# Machine-learning estimates for known or invented materials (not simulated directly)

Bi₆TeRuRhSe (Cmcm, #63) by ML-r2SCAN+rVV10 → bare plasma frequency ωpl 2.32 eV
RhTa/amorphous Al₂O₃ gate stack by ML-DFT-r2SCAN (remark: a learned potential made the glass) → unrelaxed work of adhesion 2.42 J m⁻²
Mg3SnS5 (Pnma), Mg migration by the vacancy mechanism, charge: 2, path: the easiest by ML-r2SCAN+rVV10 on a learned potential's paths → E_mig 0.75 eV
MnNb/amorphous Al₂O₃ gate stack by ML-DFT-r2SCAN (remark: a learned potential made the glass) → unrelaxed work of adhesion 2.54 J m⁻²
Sc2Be3Zn3Ag2Se10 (P21/m), neutral Se vacancy, Se-rich by ML-r2SCAN+rVV10 → ΔEf 2.18 eV
Ag(111) on SiO2(0001) (quartz structure) by ML-r2SCAN+rVV10 with HSE06 band edges → Ec − EF at the interface 2.22 eV
NaCo2O4 (Pmmn) by ML-r2SCAN+U+rVV10 and HSE06 → high-frequency dielectric constant ε∞ 5.29
anti-CdI2-type Ta₂C(0001) covered by CuPd(110) by ML-r2SCAN+rVV10 (remark: this method failed a lab check) → separation work 4.92 J m⁻²
Chevrel phase CaMo₆S₈ by ML-r2SCAN+rVV10, from the Fermi surface → direction-averaged plasma frequency 1.50 eV
rutile-type IrO₂(100) covered by Cd(0001) by ML-r2SCAN+rVV10 (remark: this method failed a lab check) → separation work 1.94 J m⁻²
YZn₂ (Fddd, #70) by ML-DFT-r2SCAN → intrinsic resistivity at 300 K 45.6 μΩ-cm
cubic BaZrO₃(100) covered by cubic PrH₂(111) by ML-r2SCAN+rVV10 with HSE06 band edges (remark: this method failed a lab check; 4f levels left out) → Ec − EF at the interface 0.42 eV
AgBiS₂ (C2/c, #15), (1̄13) facet by ML-RPBE → energy of carbon adsorption with the revised Perdew–Burke–Ernzerhof (RPBE) functional 4.52 eV
CrW₂Se₄S₂ (R3m, #160) by ML-DFT-r2SCAN → G 28.1 GPa
MgCoSn3 (C2/m), (31-1) surface by ML-RPBE → DFT-RPBE CO adsorption energy -1.50 eV
TiPdPt2 (P4/mmm) by ML-DFT-r2SCAN → G 112 GPa